Estimates, from a fitted model

Columns: ML-estimated band gap [electronvolts]; ML-estimated bulk modulus [GPa]; ML-estimated melting temperature [K]
Sn0.64Al0.36O2 [P42/mnm], 4.4 221 2100
Ni1 O11 Ta2 V2, 2.2 106 1700
Cd3 Cs2 Se4, 2.7 22.7 1200
La$_{0.9}$Nd$_{0.1}$S$_3$, 2.4 54 1400
Mg1 Sm1 Te4, 0.76 41.8 1300
Zn2.8Mg0.2N2, 1.6 144 1500
Ge1 Li8 Se6, 2.6 32.7 1200
Zn$_3$Cd$_{0.3}$Ca$_{0.7}$O$_4$, 3.2 119 1900
KSiNbS5, 1.9 25.4 1100
Gd1.5Y1.5ONSe2, 2.3 81 2000
wurtz-stannite CdAg$_2$SiS$_4$, 2.7 60 1200
Cd$_{0.8}$Al$_{0.2}$O, 2.6 157 1700
Al$_{0.06}$Ga$_{0.94}$Sb, 0.79 56 950
GaSnAgSe4, 1.6 32.4 1000
Ca1 Cl20 Cs6 Pb3, 3.1 11.5 750
Ca2V3Se5O18 [Pnma], 2.6 48.9 1100
NiV1.94Fe0.06S4, 0.22 95 1400
B1 N3 Ni2 Sr1, 1.3 113 1600
Cu2 Ge1 S2 Se2 Zn1, 1.8 74 1200
Cs2 Cu2 Ge1 O7 Ti1, 2.4 62 1400
Bi$_{0.7}$Y$_{0.3}$VO$_4$ [I4$_1$/amd], 2.6 103 1400
Ba$_{1.94}$Ca$_{0.06}$Br$_2$O, 4.6 31.7 1300
Cs1 K1 S1, 3.2 18.8 1000
Ga3 Gd1 Rh4 S6 Se6, 1.1 81 1300